All values below are estimates from a machine-learned model of what the named method would give, not calculations or measurements. Some random noise has been added.

Our surrogate r2SCAN+rVV10 estimate of the relaxed work of separation (cost per unit area of detaching the film, with the impurity on the more favourable face) for the RuAl(110)/YOF(0001) (rhombohedral oxyfluoride structure) junction incorporating 0.56 ML of N (remark: this method failed a lab check: a work of adhesion's change between two substrates) is 0.41 J/m2.
[surrogate r2SCAN+rVV10] The interfacial work of separation for V-ended A15-type V3Si(001) covered first with an amount of B equivalent to 1/4 ML and then with Mo(110) (remark: this method has passed no lab check, and failed one on pairs that react) is 4.9 J/m².
With exchange and correlation described by surrogate r2SCAN+rVV10, the relaxed work of separation for the NiAl(110)/Si-ended CoSi(111) (FeSi structure) stack with Cl at 0.18 monolayer coverage between the layers (remark: this method has passed no lab check, and failed one on pairs that react) is 1.5 J/m².
The entry for W2C(111) (ζ-Fe2N structure) covered first with an amount of B equivalent to 1/2 ML and then with Tl(0001) (remark: not checked against measurements) records the surrogate r2SCAN interfacial work of separation (both surfaces relaxed, impurity retained by the one that binds it more strongly) as 1.0 J/m2.
This section concerns In(101) in contact with TiSi-ended Ti5Si3(0001) (Mn5Si3 structure) across an interface containing 1.4e15 atoms/cm² of O (remark: this method has passed no lab check, and failed one on pairs that react), whose relaxed work of separation (impurity left on the energetically preferred surface) in surrogate r2SCAN+rVV10 is 0.69 J/m².
